Estimates from a network trained on simulations for materials that may not exist:

[ML-r²SCAN+rVV10] Si10H13NO5 in #2: valence-band hole effective mass = 3.7 m_e
[ML-r²SCAN+rVV10] InAlI4 in #11: valence-band hole effective mass = 1.45 m_e
[ML-r²SCAN+rVV10] Na2CdCl4 in #55: valence-band hole effective mass = 2.67 m_e
[ML-r²SCAN+rVV10] GaZrBr5 in #15: valence-band hole effective mass = 1.39 m_e
[ML-r2SCAN meta-GGA] Sr6P3N in #14: valence-band hole effective mass = 3.12 m_e
[ML-r²SCAN+rVV10] C10H8La2O7P2Sn3 in #2: valence-band hole effective mass = 3.19 m_e
[ML-r²SCAN+rVV10] Rb2Ca3Br8 in #12: valence-band hole effective mass = 7.7 m_e
[ML-r²SCAN+rVV10] K2BeBr3 in #62: valence-band hole effective mass = 6.5 m_e
[ML-r²SCAN+rVV10] La2NCl2F in #72: valence-band hole effective mass = 2.88 m_e
[ML-r2SCAN meta-GGA] FePdF4 in #15: valence-band hole effective mass = 10.8 m_e
[ML-r2SCAN meta-GGA] K2CaV4O14·2H2O in #2: valence-band hole effective mass = 19.5 m_e
[ML-r2SCAN meta-GGA] YZn2AlSe5 in #160: valence-band hole effective mass = 0.97 m_e